| crystal | symmetry | theory | electron-phonon resistivity at 300 K [μΩ cm] |
|---|---|---|---|
| La3SiTe2 | Fddd | ML-r²SCAN | 35 |